{"compound": "amorphous (Lu₂O₃)₀.₃₇₃(CaO)₀.₅₀₇(Al₂O₃)₀.₁₁₉", "method": "ML-DFT (r2SCAN)", "remark": "a learned potential made the glass", "DC dielectric constant": 13.6}
{"compound": "YBi₁₂O₂₀", "space_group": "I23, No. 197", "system": "neutral O vacancy defect (Vac_O), under oxygen-rich conditions", "method": "ML-DFT (r2SCAN)", "ΔEf [eV]": -0.34}
{"compound": "In5P3S3", "space_group": "Cm", "system": "(010) surface", "method": "ML-DFT (r2SCAN)", "γ_surf [J/m^2]": 0.59}
{"compound": "Zr₄GaGe₇", "space_group": "I-4m2, No. 119", "method": "ML-DFT (r2SCAN)", "enthalpy of formation [eV atom⁻¹]": -0.62}
{"compound": "ML MoSSe (S side down) supported on Ir (100)", "method": "ML-r2SCAN+rVV10 with HSE06 band edges", "remark": "this method failed a lab check", "n-type SBH [eV]": 0.75}
{"compound": "SrCdIn5CuPt5", "space_group": "C2/m", "system": "(310) surface", "method": "ML-DFT (r2SCAN)", "work function φ [eV]": 4.03}
{"compound": "Ir (111)/MgGa₂O₄ (001) stack", "method": "ML-r2SCAN+rVV10", "remark": "this method failed a lab check", "ideal work of separation (W_sep) [J/m^2]": 1.03}
{"compound": "junction between ZnS₁₋ₓSeₓ (x = 0.25) and ZnSe grown on GaP(001)", "method": "ML-HSE06 + spin-orbit coupling", "remark": "this method failed a lab check", "CBO (ZnSe − ZnS₀.₇₅Se₀.₂₅) [eV]": -0.07}
{"compound": "CoS", "space_group": "F-43m, No. 216", "method": "ML-r2SCAN+U", "shear elastic modulus [GPa]": 34.9}
{"compound": "Ba2Ti3O8", "space_group": "C2/c", "method": "ML-r2SCAN+U", "average electron effective mass [m₀]": 4.9}
{"compound": "fcc Zn", "system": "dilute-limit Co incorporation", "method": "ML-DFT (r2SCAN)", "E_sol relative to the pure solute element [eV]": 0.34}
{"compound": "K₂CuSbSe₄", "space_group": "I-4, No. 82", "method": "ML-hybrid DFT (HSE06)", "enthalpy of formation [eV atom⁻¹]": -0.71}
{"compound": "AgCd₂AlSe₄", "space_group": "I-42m, No. 121", "method": "ML-DD-RSH-CAM with spin-orbit coupling", "predicted Eg [eV]": 2.36}
{"compound": "Sr₃Pd₂Sb₃ (11-21)", "space_group": "P-62m, No. 189", "method": "ML-DFT (r2SCAN)", "γ_surf [J/m^2]": 0.64}
{"compound": "CsSm₃In₁₂Te₁₂Se₄", "space_group": "P2₁, No. 4", "method": "ML-r2SCAN+rVV10", "shear elastic modulus [GPa]": 14.2}
{"compound": "Hg₂Ge₂AsP₃", "space_group": "C2, No. 5", "system": "interstitial Hg diffusion, ion charge: 2, path: the easiest", "method": "ML-HSE06 on a learned potential's paths", "migration barrier [eV]": 0.56}